Approximate values from a learned model for known or invented materials (not simulated directly)

formula & space group & method & result \\
\hline
orthorhombic Sc2Au8Al & Immm & ML-r2SCAN & plasma frequency along the direction where it is lowest 3.35 eV \\
tetragonal Y5W2Sb & I4/mcm & ML-r2SCAN & mean sound velocity vm 2.42 km s⁻¹ \\